## orthorhombic LaYO<sub>3</sub>(110) on an orthorhombic CaNb<sub>2</sub>O<sub>4</sub>(010) substrate
ML-r2SCAN+rVV10 results
remark: this method failed a lab check
work of separation (WoS): 1.8 J/m^2

## orthorhombic CuZnO(AsO<sub>4</sub>) (space group Pnnm)
ML-DFT-r2SCAN results
conduction-band effective mass: 6 m₀

## hexagonal LiAlGe<sub>2</sub>Si<sub>3</sub>N<sub>8</sub> (space group P6<sub>3</sub>/mmc)
ML-DFT-r2SCAN results
bulk modulus K: 188 GPa

## amorphous Se<sub>64</sub>Te<sub>19</sub>Ge<sub>17</sub>
ML-r2SCAN+D3 results
remark: a learned potential made the glass
estimated energy gap excluding band tails: 1.5 eV